Surrogate-model predictions for materials that may not exist (not first-principles results)

According to ML-HSE, a-Se-S-As-Ge (27 at.% S, 18 at.% As and 15 at.% Ge, balance Se) (remark: a learned potential made the glass) has a predicted gap without tail states of 2.57 eV.
According to ML-r2SCAN+D3, amorphous Sb19Ge22As9Te37Se13 (remark: a learned potential made the glass) has a predicted gap without tail states of 1.06 eV.